Estimates, from a fitted model

Similarly, the ML-estimated band gap of MoCe₂O₆ is 2.39 eV.
// Ta₂Zn₄S₉: ML-estimated highest zone-center phonon frequency is 419 cm-1
The reference value for the ML-estimated shear modulus of VYTe₄ is 24.1 GPa.
The room-temperature ML-estimated volume per atom V₀ for CoYbNaCs₂F₉ is approximately 17.02 Å³.
Typical ML-estimated elastic constant C12 of Cs₂CuCl₃.₆₂Br₀.₃₈: 9.1 GPa
This thesis concerns Sr2Sb3, which has an ML-estimated Debye characteristic temperature of 226 K.
Note that the room-temperature ML-estimated formation enthalpy of ClBr (Cmc2₁, No. 36) is -0.09 eV/atom.
For Ag₃Cr₀.₉₄Ge₀.₀₆S₄: ML-estimated energy gap ≈ 1.19 eV
For the model, BrF gets an ML-estimated ionization energy of 8.02 electron-volts.
So the ML-estimated band-gap energy of TbHS is 1.41 eV.
Near room temperature, the ML-estimated direct gap of Zr₂Li₄NF₁₅ is 6.45 eV.